# A fitted model's guesses for real and hypothetical materials

[ML-DFT-HSE06] monoclinic CdCl5Fe4Fr6Nb3 (P2/m, monoclinic): estimated energy gap = 0.00 eV
[ML-DFT-HSE06] monoclinic silver vanadium fluoride (Ag4VF8) (C2/m, monoclinic): estimated energy gap = 2.37 eV
[ML-GW (G0W0 from r2SCAN)] orthorhombic B3BeNaO6 (Pna2_1, orthorhombic): estimated energy gap = 9.06 eV
[ML-G0W0 with spin-orbit coupling] Ag2ZnSiS4 (I4mm): estimated energy gap = 2.70 eV
[ML-DFT-HSE06] monoclinic double perovskite DyO6Sr2Ta (remark: 4f levels left out): estimated energy gap = 5.50 eV
[ML-DFT-HSE06] trigonal zinc aluminum chromium sulfide (ZnAlCrS4) (P3m1, trigonal): estimated energy gap = 2.38 eV
[ML-DFT-HSE06] tetragonal AcO4P (I4_1/amd, tetragonal): estimated energy gap = 7.35 eV
[ML-DFT-HSE06] LiCuS (Cm): estimated energy gap = 2.16 eV
[ML-DFT-HSE06] Li6CaI8 (Fm-3m): estimated energy gap = 5.00 eV
[ML-DFT-HSE06] rhombohedral HfMo8O40Te7 (R3, rhombohedral): estimated energy gap = 3.70 eV
[ML-DFT-HSE06] monoclinic magnesium aluminum oxide (Mg25Al2O28) (C2/m, monoclinic): estimated energy gap = 6.50 eV
[ML-DFT-HSE06] monoclinic copper lanthanum selenide (CuLaSe4) (P2/c, monoclinic): estimated energy gap = 1.01 eV